Within ML-r²SCAN, amorphous Si74Y16Ti10 oxynitride with 12% N (remark: a learned potential made the glass) is found to have an estimated electronic gap counting tail states of 2.7 eV.
Within ML-r²SCAN, the (10-1) surface of ScP2 in C2/m is found to have a surface formation energy of 0.8 J/m2.
Within ML-r²SCAN, a-Si0.51Sr0.32Ti0.11Ta0.06O1.71 (remark: a learned potential made the glass) is found to have an estimated electronic gap counting tail states of 3.4 eV.
Within ML-r²SCAN, NiB on Si(111) is found to have an interfacial energy of 0.4 J/m2.
Within ML-r²SCAN, a (110) slab of Na2O6TeTi in P2/c, #13 is found to have a valence band maximum below the vacuum level of 6.0 eV.
Within ML-r²SCAN, Ba4Be6MgTiZn5 in P3m1, #156 is found to have a K0 of 37 GPa.
F on Se's site in Y16Se35S5 in Pbcn was studied in ML-HSE (remark: further charges may be stable), where its (0/+1) level relative to the valence band maximum equals 0.5 eV.
Within ML-RPBE, a (10-10) slab of titanium tin carbide in P63/mmc, #194 is found to have an E_ads(N) from RPBE of -0.5 eV.
Cs2CaLa2C2O9 in P21/c was studied in ML-r²SCAN, where its static εr equals 13.
Hf3O24Pb3Rh9Sn in R3, #146 was studied in ML-r²SCAN and r²SCAN+rVV10, where its electronic contribution to the dielectric constant equals 9.
Within ML-r²SCAN, CaH3K in Pm-3m, #221 (remark: without LO-TO splitting) is found to have a top zone-centre optical mode of 1105 1/cm.
Within ML-r²SCAN+rVV10, Al2CsF8In in R-3, #148 is found to have an effective hole mass of 8 m₀.